Surrogate-model predictions

We ran ML-predicted HSE06 on Y at a Hf site next to a Na interstitial in HfO2 in Pca21 and found that its complex binding energy for total charge +1 is 0.11 eV. We ran surrogate HSE06 on sulfur in place of one oxygen atom next to tellurium on the oxygen site in α-quartz SiO2 and found that its binding energy (attraction positive) for S_O(0) + Te_O(0) → S_O–Te_O(0) is 0.39 eV. When the Lu_In-Mg_In complex in zinc-blende InP is calculated with estimated HSE06, the defect-pair binding energy for Lu_In(0) + Mg_In(-1) → Lu_In–Mg_In(-1) is 0 eV. We ran ML-estimated HSE06 on the Te-on-Ge substitution and substitutional Bi on the Ge site side by side in diamond-cubic Ge in Fd-3m and found that its binding energy of the pair in charge state +3 is -0.69 eV. We ran ML-HSE06 on As on Se's site next to Si on Zn's site in zinc-blende ZnSe and found that its association energy for As_Se(-1) + Si_Zn(0) → As_Se–Si_Zn(-1) is 0.62 eV. We ran estimated HSE06 on a single Ca atom replacing Ti directly beside Sb on the Ti sublattice in rutile TiO2 and found that its reaction energy gain for Ca_Ti(-2) + Sb_Ti(+1) → Ca_Ti–Sb_Ti(-1) is 0.1 eV. When a nearest-neighbor pair of an extra, interstitial F atom and B in place of one Si atom in hafnon, HfSiO4 is calculated with estimated HSE06, the binding energy (positive if they attract) (B_Si(0) + F_i(0) → B_Si–F_i(0)) is 1.77 eV. We ran ML-predicted HSE06 on the N_O-Cu_i pair in hexagonal La2O3 in P-3m1 and found that its energy gain upon N_O(0) + Cu_i(+1) → N_O–Cu_i(+1) is 0.53 eV. We ran surrogate HSE06 on Ga on N's site next to a vacancy of N in wurtzite GaN and found that its binding energy (positive if they attract) (Ga_N(+4) + v_N(+1) → Ga_N–v_N(+5)) is -0.96 eV. We ran ML-estimated HSE06 on substitutional Cr on the Si site as a nearest neighbour of Si at an interstitial site in c-Si and found that its defect-pair binding energy for Cr_Si(0) + Si_i(0) → Cr_Si–Si_i(0) is 1.81 eV. We ran ML-HSE06 on an interstitial Ni atom paired with the Ca_Ga substitutional defect at nearest-neighbour distance in β-Ga2O3 and found that its energy lowering upon pairing, Ca_Ga(0) + Ni_i(+2) → Ca_Ga–Ni_i(+2) is 0.52 eV. We ran ML-estimated HSE06 on Ge on Zr's site next to interstitial Fe in Hf0.5Zr0.5O2 in hafnia's polar orthorhombic form, with Hf and Zr in alternate (001) planes and found that its pair binding energy at total charge +1 is 0.56 eV. We ran ML-HSE06 on gallium substituting for silicon next to a scandium atom occupying a silicon site in zircon-type ZrSiO4 and found that its fixed-charge binding energy for Ga_Si(-1) + Sc_Si(-1) → Ga_Si–Sc_Si(-2) is -0.35 eV. When Li on the In site paired with Lu replacing a Ga atom in InGaZnO4 in P2/m (an ordered alloy) is calculated with ML-HSE06, the Fermi-level-dependent binding energy at the conduction band's bottom is 0.18 eV. We ran estimated HSE06 on a nearest-neighbor pair of an extra, interstitial Fe atom and a F atom at an interstitial site in molybdenite (MoS2) in P63/mmc and found that its fixed-charge binding energy for F_i(-1) + Fe_i(+2) → F_i–Fe_i(+1) is 0.94 eV. We ran surrogate HSE06 on the O vacancy next to Na substituting for Zr in monoclinic ZrO2 and found that its binding energy (Fermi level at mid-gap) is 2.13 eV.